These calculated values have been blurred a little, so none is exact.

This section concerns the In0.5Ga0.5As/InP heterojunction grown on In0.6875Al0.3125As(110), whose conduction band offset (InP relative to In0.5Ga0.5As) in approximate HSE06 + SOC is about 0.45 eV.
For bromine interstitial migration in zinc blende boron arsenide (singly negative), we find the approximate DFT-r2SCAN Em (3D) to be 1.0 eV.
For Fm-3m Ar(100) on P-31m CaSb2O6(10-12), the approximate r2SCAN+rVV10 with HSE06 band edges conduction band offset (Ar relative to CaSb2O6) is 3.99 eV.
The table lists the approximate r2SCAN+rVV10 with HSE06 band edges conduction band offset (LaSeF relative to C) for C(111) (Fd-3m) covered by LaSeF(0001) (P63/mmc) as about -0.8 eV.
Applied to silicon replacing hafnium neighboring a native oxygen interstitial in HfZrO4 (HZO) (Pc, an ordered alloy), approximate DFT-r2SCAN gives the metastable trap level Et − Ev (+2/+1) as 0.2 eV.
Approximate PBE0 puts the trap level Et − Ev (-1/-3) for indium replacing hafnium neighboring strontium replacing hafnium in monoclinic hafnium oxide (P21/c) (remark: the host may rearrange around In_Hf–Sr_Hf(-1)) at about 2.0 eV.
Approximate DFT-HSE06 trap level Et − Ev (-1/-2) for N on O's site next to N on O's site in MgO (Fm-3m): 3.52 eV.
The ΔE_seg (bulk Si → interface) for Te in place of Ge or Si at the interface of Si on Si0.75Ge0.25(001) (1.66×10¹⁴ per cm²) (remark: the alloy is an ordered stand-in), according to approximate DFT-r2SCAN, is -0.02 eV.
Turning to boron replacing silicon neighboring sulfur replacing carbon in 4H-silicon carbide (P63mc), the approximate DFT-HSE06 trap level Et − Ev (+1/0) amounts to about 2.90 eV.
Turning to InSb(100) (F-43m) covered by AgInO2(01-12) (R-3m), the approximate r2SCAN+rVV10 with HSE06 band edges valence band offset (AgInO2 relative to InSb) amounts to about -1.48 eV.
